Estimated by a model fitted to DFT

film of Lu₂Ti₂O₇ (110) on CaO (100) / surrogate r2SCAN+rVV10 / work of separation: 1.37 J/m²
film of AlB₂ (0001) on Ca (111) / surrogate r2SCAN+rVV10 / work of separation: 2.67 J/m²
film of Hf (101̄0) on ZrAl₃ (001) / surrogate r2SCAN+rVV10 / work of separation: 3.44 J/m²
film of GdSb (100) on Mg (101̄0) / surrogate r2SCAN+rVV10 / work of separation: 1.33 J/m²